Compound & Symmetry & Functional & Remark & ω$_{max}$(Γ) [cm⁻¹] \\
\hline
KCa$_{5}$Sb$_{3}$ & No. 129 & ML-r²SCAN+rVV10 & without LO-TO splitting & 233 \\
NiTeO$_{4}$ & No. 13 & ML-r2SCAN & without LO-TO splitting & 767 \\
SrNaSb & No. 194 & ML-r²SCAN+rVV10 & without LO-TO splitting & 194 \\
AuSbSe2 & Pnma & ML-r²SCAN+rVV10 & without LO-TO splitting & 232 \\
Ba$_{3}$Au$_{3}$O & No. 12 & ML-r2SCAN & without LO-TO splitting & 292 \\
LiSr$_{2}$(CN$_{2}$)Cl$_{3}$ & No. 227 & ML-r2SCAN & without LO-TO splitting & 2245 \\
SrTiOF$_{4}$ & No. 60 & ML-HSE06 & without LO-TO splitting & 858 \\
C$_{5}$H$_{9}$N$_{2}$O$_{8}$Y & No. 20 & ML-r²SCAN+U & without LO-TO splitting & 3498 \\
Cu4HgO6 & P2/m & ML-r²SCAN+U & without LO-TO splitting & 660 \\
ScSb2 & I4/mcm & ML-r2SCAN & without LO-TO splitting & 220 \\
Ra9Be3ZnCd3O16 & Cm & ML-r2SCAN & without LO-TO splitting & 842 \\
Fe$_{2}$MoO$_{6}$ & No. 63 & ML-r²SCAN+U & without LO-TO splitting & 940 \\
AgZnCrCl$_{6}$ & No. 163 & ML-r²SCAN+U & without LO-TO splitting & 347 \\
Ag$_{2}$Cu$_{2}$MgCdSi$_{2}$Te$_{8}$ & No. 1 & ML-r²SCAN+rVV10 & without LO-TO splitting & 375 \\
CaTiN$_{2}$ & No. 33 & ML-r2SCAN & without LO-TO splitting & 814 \\
Ga$_{2}$AlBiSe$_{6}$ & No. 15 & ML-r2SCAN & without LO-TO splitting & 388 \\
La2Ga12Mo2WO30 & C2/c & ML-r2SCAN & without LO-TO splitting & 910 \\
Cu2ZnSiTe4 & Pmn21 & ML-r2SCAN & without LO-TO splitting & 348 \\
Ca13Sc2Ru7O44 & I41/amd & ML-r2SCAN & without LO-TO splitting & 899 \\
C$_{34}$H$_{28}$O$_{16}$ & No. 2 & ML-r²SCANh & without LO-TO splitting & 3301 \\
dibarium silicate & No. 139 & ML-r²SCAN0 & without LO-TO splitting & 634 \\
CaMnSiS$_{4}$ & No. 23 & ML-r2SCAN & without LO-TO splitting & 535 \\
Cu$_{3}$NiAs$_{8}$O$_{24}$ & No. 53 & ML-r2SCAN & without LO-TO splitting & 925 \\
Be$_{2}$CO$_{4}$ & No. 148 & ML-r2SCAN & without LO-TO splitting & 1382 \\